RuSi2 in C2/m, (10-1) face
functional: ML-DFT-r2SCAN
specific surface energy: 1.71 J/m2

Cs(OH)2·H2O in Pmc21
functional: ML-r2SCAN+rVV10
ΔE_f: -1.32 eV/atom

trigonal SiO2 (10-10)/cubic BaO (100) junction
functional: ML-r2SCAN+rVV10 with HSE06 band edges
valence-band offset (SiO2 minus BaO): -2.26 eV

TcCs5O4F2 in Amm2
functional: ML-r2SCAN+rVV10
remark: without LO-TO splitting
ω_max(Γ): 727 cm-1

glassy ITZO (In:Zn:Sn = 46:33:21)
functional: ML-r2SCAN+rVV10
remark: a learned potential made the glass
energy of formation: -1.71 eV/atom

CuThYSb in P-4m2
functional: ML-r2SCAN+rVV10
elastic shear modulus: 36.3 GPa

Re4Ra3BaO12 in P-1, (10-1) face
functional: ML-DFT-r2SCAN
specific surface energy: 0.94 J/m2

AuLiSe in Pnma
functional: ML-DFT-r2SCAN
predicted energy band gap: 1.51 eV

Ru4Rh2K4F in P4/mbm
functional: ML-DFT-HSE06
predicted energy band gap: 0.00 eV

WTi20Y6La4C27 in R-3m, (0001) face
functional: ML-DFT-r2SCAN
specific surface energy: 0.88 J/m2

Sn2ZnCdN4 in Pmn21
functional: ML-DFT-r2SCAN
elastic shear modulus: 60 GPa

Nb (110)–monolayer PbI2 interface
functional: ML-r2SCAN+rVV10
W_ad (unrelaxed): 2.29 J/m2

AuLi3Te2Br12 in P-1
functional: ML-r2SCAN+rVV10
ΔE_f: -0.78 eV/atom

La5Zn3 in P3m1
functional: ML-DFT-r2SCAN
elastic shear modulus: 15.0 GPa

Y3ZnSi3Au2 in R-3m
functional: ML-DFT-r2SCAN
elastic shear modulus: 51 GPa

In (101)–monolayer GaTe interface
functional: ML-r2SCAN+rVV10
W_ad (unrelaxed): 0.34 J/m2